Approximate values: calculated results with some random noise added.

The Eb for (N_C–O_C)^{×} formed from N_C^{×} + O_C^{×} (isolated defects minus complex) for N on C's site next to O on C's site in C (Fd-3m), according to approximate hybrid DFT (HSE06), is 4.10 eV.
The Eb for (Ga_Zr–Mg_Zr)^{×} formed from Ga_Zr^{×} + Mg_Zr^{×} (isolated defects minus complex) that approximate hybrid DFT (HSE06) assigns to the (Ga_Zr + Mg_Zr) complex in baddeleyite (ZrO2) (remark: the host may rearrange around Ga_Zr–Mg_Zr(0)) is about 1.1 eV.
The value we adopt for the approximate hybrid DFT (HSE06) Eb for EF at the CBM (isolated defects minus complex) of the (N_C + S_C) complex in 4H-SiC (#186) is about 0.02 eV.
The approximate DFT (r2SCAN) functional places the Eb for (Hf_La–Sr_La)^{×} formed from Hf_La^{•} + Sr_La′ (isolated defects minus complex) for the (Hf_La + Sr_La) complex in hexagonal La2O3 at about 0.48 eV.
The entry for the (C_Si + S_Si) complex in Si records the approximate hybrid DFT (HSE06) Eb for EF at midgap (isolated defects minus complex) as about 0.81 eV.
As for the (F_O + N_O) complex in ferroelectric orthorhombic HfO2, the Eb for (F_O–N_O)^{••••} formed from F_O^{•} + N_O^{•••} (isolated defects minus complex) with approximate PBE0 comes out at about -0.6 eV.
Method: approximate DFT (r2SCAN); property: Eb for (La_Ca–H_i)^{×} formed from La_Ca^{•} + H_i′ (isolated defects minus complex); structure: La on Ca's site next to interstitial H in CaF2 (Fm-3m); value: about 0.6 eV.
Method: approximate hybrid DFT (HSE06); property: Eb for EF at midgap (isolated defects minus complex); structure: the (Al_Si + S_O) complex in alpha-quartz SiO2 (#154); value: 0.1 eV.
Estimated Eb for (S_As–Si_As)^{×} formed from S_As^{•} + Si_As′ (isolated defects minus complex) for the (S_As + Si_As) complex in gallium arsenide (GaAs) (approximate DFT (r2SCAN)): about 0.00 eV.
The Eb for (In_Zn–Mg_Zn)^{•} formed from In_Zn^{•} + Mg_Zn^{×} (isolated defects minus complex) obtained with approximate PBE0 for In on Zn's site next to Mg on Zn's site in wurtzite ZnO (P63mc) is -0.52 eV.
Here the Eb for (Sr_Hf–Ti_Hf)^{•} formed from Sr_Hf^{•} + Ti_Hf^{×} (isolated defects minus complex) for Sr on Hf's site next to Ti on Hf's site in monoclinic HfO2 (P21/c) (remark: the host may rearrange around Sr_Hf–Ti_Hf(+1); a lower state of Sr_Hf–Ti_Hf(+1) may be missing; the host may rearrange around Sr_Hf(+1)) is given by approximate DFT (r2SCAN) as about 0.84 eV.
